Machine-learning estimates for possibly hypothetical materials (not first-principles results).

Crystal	Symmetry	Theory	Result
tetragonal NdZnGa₃	I4mm	ML-r2SCAN, quasi-harmonic to first order	r2SCAN-calculated average linear thermal expansivity at room temperature 15.7 ppm/K
trigonal ZnMnTeO₆	P312	ML-r2SCAN+U	orientation-averaged linear expansion coefficient α(300 K) 8.1 ppm/K
monoclinic Ag₂ScRuO₅	Cm	ML-r2SCAN meta-GGA	orientation-averaged linear expansion coefficient α(300 K) 4.8 ppm/K
hexagonal TaPt₃	P6₃/mmc	ML-r2SCAN, quasi-harmonic to first order	r2SCAN-calculated average linear thermal expansivity at room temperature 8.0 ppm/K
orthorhombic Y₃Se₂S	Immm	ML-r2SCAN meta-GGA	orientation-averaged linear expansion coefficient α(300 K) 12.6 ppm/K
CoSi9	P-3m1	ML-r2SCAN, quasi-harmonic to first order	r2SCAN-calculated average linear thermal expansivity at room temperature 4.7 ppm/K
tetragonal Hf₃Mn₃NiIr	P4/mmm	ML-r2SCAN meta-GGA	orientation-averaged linear expansion coefficient α(300 K) 9.9 ppm/K
rhombohedral MnZn₂CoGeB	R3m	ML-r2SCAN meta-GGA	orientation-averaged linear expansion coefficient α(300 K) 15.5 ppm/K
cubic ordered Hf₁.₅Ti₁.₅Mn₆N₇	P-43m	ML-r2SCAN meta-GGA	orientation-averaged linear expansion coefficient α(300 K) 7.1 ppm/K
CsRbAsBr5	Cc	ML-r2SCAN+rVV10, quasi-harmonic to first order	r2SCAN-calculated average linear thermal expansivity at room temperature 31.8 ppm/K
orthorhombic TiPoO₄	P2₁2₁2	ML-r2SCAN meta-GGA	orientation-averaged linear expansion coefficient α(300 K) 9.6 ppm/K
Ga2GeO5	Pnnm	ML-r2SCAN, quasi-harmonic to first order	r2SCAN-calculated average linear thermal expansivity at room temperature 7.2 ppm/K
triclinic C₁₄H₁₄N₄	P-1	ML-r2SCAN meta-GGA	orientation-averaged linear expansion coefficient α(300 K) 22.5 ppm/K
BeO	P63mc	ML-r2SCAN meta-GGA	orientation-averaged linear expansion coefficient α(300 K) 5.0 ppm/K
cubic CdF₂ (cadmium difluoride)	Fm-3m	ML-r2SCAN meta-GGA	orientation-averaged linear expansion coefficient α(300 K) 16.3 ppm/K
orthorhombic PtGeS	Pca2₁	ML-r2SCAN, quasi-harmonic to first order	r2SCAN-calculated average linear thermal expansivity at room temperature 7.2 ppm/K